Estimates, from a fitted model

ML-estimated fundamental gap [eV]
La$_{2}$V$_{0.98}$P$_{0.02}$NiO$_{6}$, 0.49
Cs$_{2}$SnF$_{6}$ (cesium hexafluorostannate(IV)), 7.8
Mg$_{2}$GeS$_{4}$, 3.2
Ba$_{4}$In$_{5}$CuSe$_{12}$, 1.7
CdAsSe$_{3}$, 1.8
PbSb0.95Bi0.05O2I, 2.4
PbIn$_{5.98}$Zn$_{0.02}$Te$_{10}$, 0.9
HgGa$_{1.8}$In$_{0.2}$Te$_{4}$, 1.3
RbLi2SbTe3As2, 0.78
Gd$_{2}$InSb$_{0.75}$As$_{0.25}$O$_{7}$, 4.5
GaInCuO$_{4}$, 2.3
Yb$_{0.92}$Gd$_{0.08}$AgS$_{2}$, 2.0
Ca0.94Se0.06B6, 1.3
CdAgAs, 0.16
TbBrSe, 2.8
B$_{0.65}$C$_{12.35}$H$_{17}$N$_{2}$, 2.6
Li$_{2}$InAgBr$_{6}$, 3.0
I$\bar{4}$2d AgAl$_{0.96}$Ga$_{0.04}$Te$_{2}$, 2.2
Nd$_{1.8}$Er$_{0.2}$O$_{3}$, 4.9
Ca2Sb2S3O2, 2.2
Sc1.88In0.12O3, 5.9
K$_{2}$Mg$_{4}$Be$_{2}$Si$_{4}$O$_{15}$, 7.3
La3TlSiSe7, 2.1
Sr$_{2}$HgS$_{5}$, 2.4